{"formula": "amorphous Ge48As7Te30Se15", "xc": "ML-r2SCAN+rVV10", "remark": "a learned potential made the glass", "Young's modulus [GPa]": 31}
{"formula": "amorphous B16C67N17 (3.394 g/cc)", "xc": "ML-r2SCAN+rVV10", "remark": "a learned potential made the glass", "Young's modulus [GPa]": 717}